# Predictions of a model fitted to DFT for possibly hypothetical materials

ML-r2SCAN+rVV10 run on AlInN2(010) (Pmc21) [wurtzite (10-10)]/BeO(11-20) (P63mc) interface (remark: this method failed a lab check) finished: ideal work of separation (W_sep) = 0.84 J m-2